Approximate values from a learned model for known or invented materials (not simulated directly)

ML-DFT-r2SCAN run on rhombohedral Sn₂ThCu₉ (space group R3̄m, rhombohedral) finished: formation energy per atom = -0.08 eV per atom
ML-DFT-r2SCAN run on AuRhZnAg2 (space group I-4m2) finished: formation energy per atom = -0.06 eV per atom
ML-r2SCAN+U run on Sb3NpO7 (space group C222) finished: formation energy per atom = -2.00 eV per atom
ML-DFT-r2SCAN run on MoMn7C (space group P4/mmm) finished: formation energy per atom = 0.02 eV per atom
ML-DFT-r2SCAN run on tetragonal Rb₂VCl₆ (space group I4/mmm, tetragonal) finished: formation energy per atom = -1.87 eV per atom
ML-DFT-r2SCAN run on Sr2ZrTaO6 (space group P21/c) finished: formation energy per atom = -3.35 eV per atom
ML-DFT-PBEsol run on orthorhombic Zr₄VMoC₂N₂ (space group Pmma, orthorhombic) finished: formation energy per atom = -1.17 eV per atom
ML-DFT-r2SCAN run on tetragonal TiNb₃O₈ (space group P4̄m2, tetragonal) finished: formation energy per atom = -2.89 eV per atom
ML-DFT-r2SCAN run on La4Fe2O9 (space group P63/m) finished: formation energy per atom = -3.06 eV per atom
ML-DFT-r2SCAN run on tetragonal CaMgRu₂Ge₂ (space group P4mm, tetragonal) finished: formation energy per atom = -0.48 eV per atom
ML-DFT-r2SCAN run on SmInSb2 (space group P4/nmm) finished: formation energy per atom = -0.70 eV per atom
ML-r2SCAN+rVV10 run on C18H14CuSi8O8S2 (space group P-1) finished: formation energy per atom = -0.70 eV per atom